Values estimated by a neural network for real and hypothetical materials

Q: What does ML-r2SCAN+rVV10 with HSE06 band edges give for the NaTaO<sub>3</sub>(010)/Pb(111) interface?
A: The n-type barrier height is 0.54 eV.

Task: estimate the ML-r2SCAN+rVV10 with HSE06 band edges result for the AlN(11−20)/Ag(111) interface.
Answer: n-type barrier height 3.01 eV

Task: estimate the ML-r2SCAN+rVV10 with HSE06 band edges result for the Y<sub>2</sub>SiO<sub>5</sub>(001)/Bi(0001) interface.
Answer: n-type barrier height 3.65 eV

Q: What does ML-r2SCAN+rVV10 with HSE06 band edges give for Na(110) on ZrO2(110) (polar orthorhombic hafnia structure)?
A: The n-type barrier height is 1.05 eV.